{"formula": "orthorhombic C₂GaN₃(010)", "sg": "Cmcm", "xc": "an ML model of the study of adsorption in HSE06 (starting from r²SCAN+rVV10's structures)", "CO adsorption energy (HSE06) [eV]": -0.01}
{"formula": "orthorhombic GaMg₃Zn₂(100)", "sg": "Cmmm", "xc": "ML-RPBE", "E_ads(H) from RPBE [eV]": 0.04}